Predictions of a model fitted to DFT for known or invented materials (not calculations).

Within ML-r²SCAN+rVV10 on a learned potential's paths, magnesium vacancy diffusion in MgS (magnesium sulfide) in No. 216 (ion charge: 2, path: the easiest) is found to have a diffusion barrier of 0.83 eV.
Within ML-r²SCAN+rVV10, Rb6Na2YSiIr2 in No. 156 is found to have a bulk elastic modulus of 9.8 GPa.
Within ML-DFT-r2SCAN, a (11-26) slab of Mn3CaCo4As2 in No. 166 is found to have a work function Φ of 3.69 eV.
TiC6O6N2H6S2Tl6 in P-1 was studied in ML-r²SCAN+U+rVV10, where its G equals 7.4 GPa.